C6H4Br2O (space group P21/c) by ML-r²SCAN => electron effective mass m* 4 m0
R-3m Sb(0001) on P63/mmc MnTe(10-10) by ML-r2SCAN+rVV10 with HSE06 band edges (remark: this method failed a lab check) => n-type barrier height 0.3 eV